# Surrogate-model predictions for possibly hypothetical materials (not simulated directly)

| Crystal | Space group | Case | Method | Remark | Result |
|---|---|---|---|---|---|
| AlAs0.4375Sb0.5625/CdS0.625Se0.375 on GaAs(001) | - | - | ML-HSE06 + spin-orbit coupling | this method failed a lab check | VBO (AlAs<sub>0.4375</sub>Sb<sub>0.5625</sub> relative to CdS<sub>0.625</sub>Se<sub>0.375</sub>) 1.4 eV |
| RbF(100)/CoF<sub>2</sub>(100) | - | - | ML-r2SCAN+rVV10 | this method failed a lab check | separation work 0.3 J/m² |
| Ti<sub>4</sub>FeAl<sub>2</sub>O | P-3m1 | - | ML-DFT (r2SCAN) | - | shear modulus G 79 GPa |
| β-Al1.25Ga0.75O3/β-Al1.5In0.25Ga0.25O3 on β-Al0.25Ga1.75O3(001) | - | - | an ML model of a dielectric-dependent hybrid + spin-orbit coupling | this method failed a lab check | VBO (β-Al<sub>1.25</sub>Ga<sub>0.75</sub>O<sub>3</sub> relative to β-Al<sub>1.5</sub>In<sub>0.25</sub>Ga<sub>0.25</sub>O<sub>3</sub>) 0.1 eV |
| a-Ge–Te–S (36 at.% Ge, 36 at.% Te and 28 at.% S) | - | - | ML-r2SCAN with HSE06's shift | a learned potential made the glass; this method failed a lab check | predicted Tauc gap 0.8 eV |
| KAu8Ga14 | P-3m1 | - | ML-r2SCAN+rVV10 | - | predicted energy band gap 0.0 eV |
| ZnAl<sub>2</sub>TiP<sub>4</sub> | Pmn2<sub>1</sub> | - | ML-r2SCAN+rVV10, quasi-harmonic to first order | - | r²SCAN orientation-averaged coefficient of linear thermal expansion at 300 K 4 ×10⁻⁶ K⁻¹ |
| ZrNbTi<sub>6</sub> | P4/mmm | - | ML-DFT (r2SCAN) | - | plasma frequency ω<sub>p</sub> 3.4 eV |
| Ga<sub>5</sub>Fe<sub>3</sub>As<sub>2</sub>O<sub>15</sub> (130) | Cmc2<sub>1</sub> | - | an ML model of the study of adsorption in HSE06+D4 (starting from r2SCAN's structures) | - | ΔE<sub>ads</sub>(OH) at the HSE06-D4 level 0.8 eV |
| Sr<sub>4</sub>Ca<sub>3</sub>MnSe<sub>8</sub> | R-3m | - | ML-r2SCAN+U | - | effective mass of electrons 0.5 m0 |
| C<sub>12</sub>H<sub>12</sub>Cl<sub>4</sub>CuN<sub>2</sub> | C2/c | - | ML-r2SCAN+rVV10 | - | effective mass of electrons 21 m0 |
| Na<sub>2</sub>ZnO<sub>2</sub> (103) | Immm | - | ML-DFT (r2SCAN) | - | γ<sub>surf</sub> 0.6 J/m² |
| ZnXe₇I₈F₅₆ | C2/m | - | ML-r2SCAN+rVV10 | - | bulk modulus K 17 GPa |
| YPdSi | Pnma | neutral V<sub>Pd</sub> defect, Pd-rich | ML-DFT (r2SCAN) | - | defect formation enthalpy ΔH<sub>f</sub> 2.6 eV |
| Co–Ta–Cr–B metallic glass (52 at.% Co, 13 at.% Ta, 7 at.% Cr and 28 at.% B) | - | - | ML-DFT (r2SCAN) | a learned potential made the glass | dens. 9.9 g cm⁻³ |
| RbCu₂VS₄ | Ama2 | dysprosium-for-copper substitution | ML-r2SCAN with HSE06 band edges | further charges may be stable; 4f levels left out | trap level E<sub>t</sub> − E<sub>v</sub> (0/-1) 1.9 eV |
| CaYNiGa | Amm2 | - | ML-DFT (r2SCAN) | - | plasma frequency ω<sub>p</sub> 3.4 eV |
| Gd2SeS2 | C2/m | - | ML-r2SCAN+rVV10 | without LO-TO splitting | highest phonon wavenumber at q = 0 (without LO–TO splitting) 293 cm-1 |
| Zr | P63/mmc | dilute Si solute | ML-DFT (r2SCAN) | - | solution enthalpy referenced to the pure solute element -1.0 eV |
| Sb (antimony) | R-3m | dilute solid solution of iron | ML-r2SCAN+rVV10 | - | solution enthalpy referenced to the pure solute element 1.7 eV |
| crystalline Mn<sub>3</sub>Rh/amorphous HfO<sub>2</sub> gate stack, interfacial oxygen 7 nm⁻² | - | - | ML-DFT (r2SCAN) | a learned potential made the glass; this method failed a lab check | effective work function 5.1 eV |
| a-Hf-Si-Al-O-N (cation ratio Hf:Si:Al = 82:14:4, N/(N+O) = 0.18) | - | - | ML-DFT (r2SCAN) | a learned potential made the glass | static relative permittivity 18 |
| NiSb<sub>2</sub>(101)/Ni<sub>2</sub>Si(100) | - | - | ML-r2SCAN+rVV10 | this method failed a lab check | separation work 2.4 J/m² |
| AgSrZrNbO6 | P-1 | (212) surface | ML-DFT (r2SCAN) | - | γ<sub>surf</sub> 1.1 J/m² |
| Na<sub>8</sub>ScAl<sub>7</sub>O<sub>16</sub> | I-42d | - | ML-DD-r2SCANH with spin-orbit coupling | - | predicted energy band gap 7.5 eV |
| amorphous Pb68Si32 oxide | - | - | ML-DFT (r2SCAN) | a learned potential made the glass | static relative permittivity 16 |
| Te<sub>5</sub>Pb<sub>15</sub>I<sub>4</sub>Br<sub>6</sub>O<sub>20</sub> | P-1 | - | ML-r2SCAN+U | without LO-TO splitting | highest phonon wavenumber at q = 0 (without LO–TO splitting) 711 cm-1 |
| Ba<sub>27</sub>O<sub>26</sub> | Fm-3m | - | ML-hybrid DFT (HSE06) | - | formation energy from the elements -2.5 eV atom⁻¹ |
| a-BaTaO<sub>x</sub> (Ba:Ta = 70:30) | - | - | ML-r2SCAN+rVV10 | a learned potential made the glass | modulus of elasticity in tension 45 GPa |
| Ba3Si3Ge6TePd4Rh | Cmcm | - | ML-DFT (r2SCAN) | - | formation energy from the elements -0.6 eV atom⁻¹ |
| V2CrSi | P42/mmc | (103) surface | an ML model of the study of adsorption in HSE06 (starting from r2SCAN's structures) | - | HSE06 adsorption energy of OH -2.0 eV |
| AuPdZn | Imma | - | ML-DFT (r2SCAN) | - | plasma frequency ω<sub>p</sub> 6.1 eV |